Estimates, from a fitted model

Columns: ML-estimated dielectric constant; ML-estimated volume per atom [Å^3]; ML-estimated bulk modulus [gigapascals]
TiSe1.5O0.5 = 42.7, 19.85, 40.7
AgMg₄As₃O₁₂ = 8.3, 11.89, 111
Al₀.₉₄In₀.₀₆P = 10.0, 20.8, 87
CaW₀.₉₇Mo₀.₀₃O₄ = 10.6, 12.95, 83
CoKF₄ = 6.8, 14.21, 44.6
BiNbCu0.0056Mg0.0014Ga0.006O4.022 = 51, 13.66, 94
Sr₂TbNbCe₀.₀₁₅₃La₀.₀₀₂₇O₆.₀₄ = 29.4, 14.24, 139
Ba2LaNd0.0144Y0.0036NbO6.04 = 44.6, 15.98, 123